Estimated by a model fitted to DFT

When Be on Hf's site next to Ta on Hf's site in polar orthorhombic HfO2 is calculated with ML-estimated HSE06, the equilibrium binding energy at the conduction band's bottom is -1 eV.
We ran ML-estimated HSE06 on Li in place of one Ga atom paired with a vacancy on the Ga site in cubic GaAs and found that its binding energy (positive if they attract) (Li_Ga(-2) + v_Ga(-2) → Li_Ga–v_Ga(-4)) is -0.7 eV.